Output of a DFT surrogate (not simulated directly)

Formula & Space group & Functional & Stiffness matrix element C$_{12}$ [GPa] \\
\hline
ordered RbNaMg$_{1.5}$Zn$_{1.5}$Se$_{4}$ & I222, No. 23 & ML-r2SCAN+rVV10 & 22 \\
BaCa5O6 & C2/m & ML-r2SCAN meta-GGA & 63 \\
tantalum germanide TaGe & Immm, No. 71 & ML-r2SCAN meta-GGA & 103 \\
Ba9Ti2Ni6P13Pd & Cm & ML-r2SCAN+rVV10 & 38 \\
ordered Ba$_{1.5}$Ca$_{0.5}$SnS$_{4}$ & Pnma, No. 62 & ML-r2SCAN+rVV10 & 24 \\
CeH₂CP₂O₆ & C2/m & ML-r2SCAN+U & 26 \\
gallium antimonide GaSb$_{5}$ & P3m1, No. 156 & ML-r2SCAN+rVV10 & 30 \\
Ac$_{4}$GeSeC$_{2}$ & P2/m, No. 10 & ML-r2SCAN meta-GGA & 38 \\
SrTiAl$_{2}$Mo$_{4}$ intermetallic & C2/m, No. 12 & ML-r2SCAN meta-GGA & 63 \\
HfZrInPt2 & Pnma & ML-r2SCAN meta-GGA & 124 \\
BiSc$_{6}$Br$_{3}$O$_{9}$ & Iba2, No. 45 & ML-r2SCAN+rVV10 & 64 \\
Ba6In2Co2Ag5Pd4 & C2/m & ML-r2SCAN meta-GGA & 31 \\